Machine-learning estimates, not calculations

Q: What does ML-estimated r2SCAN+rVV10 give for Ag(001) on a Pd-terminated delafossite-structured PdCoO<sub>2</sub>(0001) substrate (remark: this method has passed no lab check, and failed one on pairs that react)?
A: The interfacial work of separation is 3.16 J m-2.